Task: estimate the ML-HSE06 with spin–orbit coupling result for In0.125Ga0.875As0.125Sb0.875/Al0.625Ga0.375As0.5Sb0.5 on In0.5625Ga0.4375As(001) (remark: this method failed a lab check).
Answer: hole barrier from the first layer into the second 0.7 eV

Task: estimate the ML-r2SCAN+rVV10 with HSE06 band edges result for monolayer MoSe$_2$ on a TaS$_2$ electrode (remark: this method failed a lab check).
Answer: electron barrier 1.8 eV

Q: What does ML-r2SCAN+rVV10 give for Ca6N5 in P-3m1?
A: The energy of formation is -0.9 eV/atom.

Q: What does ML-HSE06 give for a (011)-oriented AgF$_6$NaSi surface in P2$_1$2$_1$2$_1$ (from the bulk band edges)?
A: The ionization energy is 7.7 eV.

Q: What does ML-HSE06 with spin–orbit coupling give for In0.6875Ga0.3125As/In0.625Al0.125Ga0.25As on GaSb(001) (remark: this method failed a lab check)?
A: The electron barrier from the first layer into the second is 0.2 eV.

Q: What does ML-r²SCAN give for dilute-limit Sb incorporation in Ca in P6$_3$/mmc?
A: The heat of solution from its element is -2.3 eV.

Q: What does ML-r2SCANh give for YAu8Al7S16 in Pm (remark: without LO-TO splitting)?
A: The top optical phonon is 508 cm-1.

Task: estimate the ML-r²SCAN result for NbPd$_6$Ti in P4/mmm.
Answer: energy of formation -0.5 eV/atom

Q: What does ML-r²SCAN give for CdSiTe$_4$Tl$_2$ in I-42m?
A: The energy of formation is -0.3 eV/atom.

Q: What does ML-HSE06 give for LaO$_2$Zr$_5$ in C2/c?
A: The estimated band gap is 0.0 eV.

Task: estimate the ML-HSE06 with spin–orbit coupling result for Al0.8125Ga0.1875N/InN on AlN(0001) (remark: this method failed a lab check).
Answer: electron barrier from the first layer into the second -1.6 eV

Task: estimate the ML-r2SCAN+rVV10 result for Mg2CdSb2 in P42/nmc (temperature: 300).
Answer: mean lattice thermal conductivity with one isotope of each element at 300 K by the Boltzmann equation in r2SCAN 1.1 W/(m K)